| crystal | functional | remark | static relative permittivity εr |
|---|---|---|---|
| amorphous Zr0.91Al0.09O1.96 | ML-r²SCAN | a learned potential made the glass | 22.9 |
| amorphous Hf0.53La0.36Zr0.11O1.82 | ML-r²SCAN | a learned potential made the glass | 21.9 |